Machine-learning estimates, not calculations

Calculations on interstitial Sc atoms with charge +3 in In0.5Ga0.5As, with In and Ga in alternate (001) planes (the real alloy is mostly random) with ML-predicted r2SCAN yield a rate-limiting migration barrier of 1.25 eV.